Machine-learning estimates, not calculations

estimated r2SCAN+rVV10 gives a full-Heusler Co2FeAl (111)/MgCu2-type ScNi2 (100) junction an interfacial work of separation of 4.18 J m⁻².
estimated r2SCAN+rVV10 gives P63/mmc Tc(0001) on R-3m Bi2Se3(0001) (remark: this method failed a lab check: work of separation) an interfacial work of separation of 2.02 J m⁻².
estimated r2SCAN+rVV10 gives Pd (111) on Ta-terminated TaN (10−11) (tungsten carbide type) (remark: this method has passed no lab check, and failed one on pairs that react) an interfacial work of separation of 5 J m⁻².
estimated r2SCAN+rVV10 predicts that TiN (001) on Ti-terminated 211 MAX-type Ti2SnC (0001) (remark: this method has passed no lab check, and failed one on pairs that react) has an interfacial work of separation of 3.02 J m⁻².
estimated r2SCAN+rVV10 gives a NaCl-type PaAs (100)/rhombohedral Ni3Se2 (10-11) junction an interfacial work of separation of 2.07 J m⁻².
estimated r2SCAN+rVV10 gives Pnma Cr3C(001) on Fm-3m TaC(100) an interfacial work of separation of 4.22 J m⁻².
estimated r2SCAN+rVV10 gives a monoclinic V2O5 (001)/α-Li3N (10-10) junction an interfacial work of separation of 1.36 J m⁻².
estimated r2SCAN+rVV10 predicts that a cubic GaAs (111)A/cubic AlAs (111)A junction has an interfacial work of separation of 1.68 J m⁻².
estimated r2SCAN+rVV10 predicts that a CsCl-type PrMg (100)/tetragonal Ba2OTe (001) junction (remark: this method failed a lab check: work of separation) has an interfacial work of separation of 0.43 J m⁻².
estimated r2SCAN+rVV10 predicts that a L12-ordered CuAu3 (110)/cubic Li2AgSb (110) junction (remark: this method failed a lab check: work of separation) has an interfacial work of separation of 1.78 J m⁻².
estimated r2SCAN+rVV10 gives P-3m1 TiSe2(0001) on P-421m BaS3(100) (remark: this method failed a lab check: work of separation) an interfacial work of separation of 0.28 J m⁻².
estimated r2SCAN+rVV10 gives a GdFeO3-type SrRuO3 (010)/cubic AlP (111)B junction (remark: this method failed a lab check: work of separation) an interfacial work of separation of 1.39 J m⁻².